Estimates, from a fitted model

Columns: ML-estimated elastic constant c44 [gigapascals]; ML-estimated thermal conductivity [W/m·K]
Ta0.02W0.98 158 128
Al0.73Co1.27 108 29.4
Li6S5Pb 22.9 1.60
YbCs2NaBr6 8.4 0.73
Sr(AsS3)2 (space group Pa-3) 16.3 1.52
CMo 246 130
TiB1.82Ir0.15 210 42.1
Mn3Al2(TiO4)3 87 3.14
LiCl0.1I0.9 (space group Fm-3m) 14.3 0.88
Ni52.92Pt1.08Mn23Al23 114 33.0
Al0.3Sc0.7N 156 9.0
Mo0.08Ta0.92C0.93 198 35.1
Mg3Ti5 44.5 17.1
Rb2NaGe2Br7 6.2 0.380
IS (space group P63/mmc) 6.3 1.46
In2CoO4 72 7.8
V0.7Pd0.3 (space group Im-3m) 73 14.2
Ag3Bi3Br21CdCs7 8.6 0.305
Yb15Sm2Ga4Mn3Pb9 30.3 0.89
Ni54La23Al23 28.4 13.9
Pd0.93Rh0.07 (space group Fm-3m) 78 54
TaTiCo 63 11.9
ScSbO4 101 28.2
Ge5S8 13.4 3.26
Si0.8Sn0.2 59 28.9
Ba2CoAg1.84Au0.16Se2O2 32.7 1.13
La0.36Sm0.64 19.0 8.1
Cd2Ir 30.6 28.6
DyK3O8P2 29.0 1.66
Nb0.9947Pt0.0053 22.9 45.7
Al0.94Ga0.06 31.9 128
Sn3As4 (space group Fd-3m) 36.3 8.9